This document contains no calculations or measurements, only machine-learned estimates of what each named method would give. Some random noise has been added.

For the best-site segregation energy for Be on the Si sublattice at the boundary between Si(111) and a film of TiAl (remark: an idealized interface), the ML-estimated r²SCAN value is about -1.81 eV.
[ML-estimated r²SCAN] The segregation energy for one Se atom in place of a host Si atom at the interface of SiGe(001) with an overlayer of HfSi (remark: an idealized interface) is -2.65 eV.
At the ML-estimated r²SCAN level, the best-site segregation energy (interface minus semiconductor interior) for a single C interstitial at the interface of Si(001) with an overlayer of a-TiO2 (remark: an idealized interface; a learned potential made the glass) is -2.8 eV.
When a substitutional In atom at the Si(001) face beneath a layer of a-Al0.6Nd0.4O1.5 (remark: an idealized interface; a learned potential made the glass) is treated with ML-estimated r²SCAN, the bulk-to-interface transfer energy (dopant energy at the best interface site minus that in the semiconductor) is -0.03 eV.
Modelling the P-on-Si substitution in the interfacial region of Ru/Si(110) (remark: an idealized interface) with ML-estimated r²SCAN, one finds that the segregation energy (best interface site versus semiconductor bulk, negative values favour pile-up) is -0.7 eV.
Property: minimum segregation energy (interface minus semiconductor interior, at the most favourable site); system: substitutional Ga in the interfacial region of Ta/Ge(001) (remark: an idealized interface); ML-estimated r²SCAN value: -0.5 eV.
We report the ML-estimated r²SCAN bulk-to-interface transfer energy (dopant energy at the best interface site minus that in the semiconductor) for Se on a host lattice site placed at the NbGe2-on-Si(001) interface (remark: an idealized interface) as about -2.26 eV.
Q: What is the ML-estimated r²SCAN best-site segregation energy (interface minus semiconductor interior) for Ta at an interstitial site in the interfacial region of a-Y0.6B0.4O1.5/Si(001) (remark: an idealized interface; a learned potential made the glass)? A: 0.12 eV.
